Machine-learning estimates for real and hypothetical materials (not first-principles results):

According to ML-HSE06 + spin-orbit coupling, the junction between In0.0625Al0.0625Ga0.875As0.625P0.3125Sb0.0625 and In0.25Al0.25Ga0.5As (substrate: InP(110)) (remark: this method failed a lab check) has a valence band offset of In0.0625Al0.0625Ga0.875As0.625P0.3125Sb0.0625 with respect to In0.25Al0.25Ga0.5As of 0.15 eV.